Output of a DFT surrogate for possibly hypothetical materials (not calculations)

When Ti6WTe2 [#86] is calculated with ML-r²SCAN, the ΔHf is -0.33 eV per atom.
We ran ML-r²SCAN on potassium monoferrite [#167] (remark: without LO-TO splitting) and found that its highest phonon wavenumber at q = 0 (without LO–TO splitting) is 731 1/cm.